Machine-learning estimates, not calculations

{"formula": "beta-Ga2O3", "case": "Li_Ga-K_i pair", "xc": "estimated HSE06", "remark": "shallow levels aren't counted", "0/-1 level, VBM-referenced [eV]": 1.18}